ML-r2SCAN+rVV10 with HSE06 band edges predicts that Re(0001) on NaF(001) (rock salt structure) has a φ_Bn of 4.17 eV.
ML-HSE predicts that amorphous TaLaON (28.2 at.% Ta, 5 at.% La, 44.8 at.% O and 22.1 at.% N) (remark: a learned potential made the glass) has an estimated E_g (with band tails) of 3.37 eV.
ML-r2SCAN+rVV10 predicts that KErTe2(0001) [R-3m]/GaN(111)A [F-43m] (remark: this method failed a lab check) has an interfacial work of separation of 0.63 J/m^2.
ML-r2SCAN+rVV10 gives HfS2(0001) [P-3m1]/WP2(010) [Cmc21] (remark: this method failed a lab check) an interfacial work of separation of 0.28 J/m^2.